Crystal  Symmetry  Method  n⊥c (λ = 589 nm)
strontium peroxide  I4/mmm, tetragonal  ML-r²SCAN shifted to the HSE06 gap  1.71